Rough figures, taken from calculations and perturbed at random

## zinc-blende InP (space group F-43m), O on P's site
approximate HSE results
remark: at or just beyond a band edge in HSE06
(0/−) charge transition level above the VBM: 1.79 eV

## alpha-quartz silicon dioxide, Ga-Cu pair (Ga_Si–Cu_i)
approximate HSE results
(+/0) charge transition level above the VBM: 2.73 eV